Estimates for ideal, clean interfaces

At the ML-estimated r2SCAN+rVV10 level, Im3̄m W(100) deposited on P3₁21 IrGe₄(0001) shows a work of separation of 4.52 J/m².
According to ML-estimated r2SCAN+rVV10, Fm3̄m ScN(100) deposited on Fm3̄m K₂O(111) has a work of separation of 0.34 J/m².